A fitted model's guesses for possibly hypothetical materials (not simulated directly):

Formula & Space group & System & Method & Result \\
\hline
tetragonal AuCr$_{5}$Se$_{8}$ & P-42m & neutral Se vacancy defect, Se-rich & ML-r2SCAN+rVV10 & change of net moment 1.51 μB \\
hexagonal Ca$_{3}$AuSn$_{3}$P$_{2}$ & P-62m & - & ML-r²SCAN & resistivity times mean free path 20.9 ×10⁻¹⁶ Ω m² \\
orthorhombic O$_{5}$IrGa$_{2}$ & Pbam & - & ML-r²SCAN & hydrostatic bulk modulus 203 GPa \\
rhombohedral Ba$_{6}$Al$_{2}$InIr$_{3}$ & R3m & - & ML-r2SCAN+rVV10 & absorption of a small sphere in water (400 to 700 nm) 24.7 μm²/μm³ \\
monoclinic CaCu$_{3}$Ni$_{4}$As$_{2}$O$_{12}$ & C2/m & - & ML-r2SCAN+U & states at Fermi level 0.112 per eV per atom \\
Ta3Cu5Si21Mo6 & I4mm & - & ML-r²SCAN & universal anisotropy index 0.104 \\
Cs3(B12H12)Br & R-3m & - & ML-r²SCAN & electron polaron mass 0.84 m_e \\
AuTa4Ru5 & P4/mmm & - & ML-r²SCAN & permittivity at 633 nm (ε2) 25.9 \\